* Ag3LiSe2 in #164: ML-DFT-r2SCAN modulus of hydrostatic compression 39 GPa